Surrogate-model predictions

{"compound": "zincblende GaAs", "system": "V_Ga-mediated Re_Ga diffusion, -2 charge state", "method": "ML-estimated DFT-r2SCAN", "migration barrier [eV]": 2.19}
{"compound": "monoclinic HfO2", "space_group": "P21/c, #14", "system": "(Ba_Hf–Cu_Hf) defect complex", "method": "ML-predicted DFT-HSE06", "binding energy E_b for Fermi level at the host's own trapped hole's level (energy cost of separating the pair) [eV]": 0.82}
{"compound": "β-Ga2O3", "system": "(C_Ga–C_i) defect complex", "method": "ML-predicted DFT-HSE06", "remark": "shallow levels aren't counted", "(+2/+1) CTL above the VBM [eV]": 2.51}
{"compound": "wurtzite GaN", "system": "migration of the bromine interstitial, +3 charge state", "method": "ML-estimated DFT-HSE06", "migration barrier [eV]": 1.55}
{"compound": "CuAu-I ordered InGaAs2", "space_group": "P-4m2", "system": "La on In's site next to S on As's site, an ordered alloy", "method": "ML-DFT-HSE06", "binding energy E_b for La_In^{×} + S_As^{•} ⇌ (La_In–S_As)^{•} (energy cost of separating the pair) [eV]": 0.24}
{"compound": "wurtzite ZnO", "space_group": "P63mc, #186", "system": "(Fe_Zn–Mn_Zn) defect complex", "method": "ML-estimated DFT-HSE06", "binding energy E_b for Fe_Zn^{•} + Mn_Zn^{×} ⇌ (Fe_Zn–Mn_Zn)^{•} (energy cost of separating the pair) [eV]": 0.3}
{"compound": "beta-Si3N4", "space_group": "P63/m, #176", "system": "(La_Si–Si_N) defect complex", "method": "ML-DFT-HSE06", "binding energy E_b for neutral defects (energy cost of separating the pair) [eV]": 3.64}
{"compound": "diamond-cubic Ge", "system": "migration of the tungsten interstitial, +2 charge state", "method": "ML-estimated DFT-HSE06", "migration barrier [eV]": 1.21}
{"compound": "cubic Sc2O3", "space_group": "Ia-3", "system": "Be on Sc's site next to I on O's site", "method": "ML-DFT-HSE06", "binding energy E_b for Be_Sc′ + I_O′ ⇌ (Be_Sc–I_O)′′ (energy cost of separating the pair) [eV]": 1.41}
{"compound": "cassiterite (SnO2)", "system": "(Fe_Sn–Mo_Sn) defect complex", "method": "surrogate DFT-HSE06", "remark": "shallow levels aren't counted", "(+2/+1) CTL below the CBM [eV]": 0.75}
{"compound": "4H-SiC", "space_group": "P63mc, #186", "system": "(P_C–Se_Si) defect complex", "method": "ML-DFT-HSE06", "remark": "shallow levels aren't counted", "(+3/+2) CTL above the VBM [eV]": 1.07}
{"compound": "zircon-type HfSiO4", "system": "migration of the tungsten interstitial, +4 charge state", "method": "ML-predicted DFT-r2SCAN", "migration barrier [eV]": 1.17}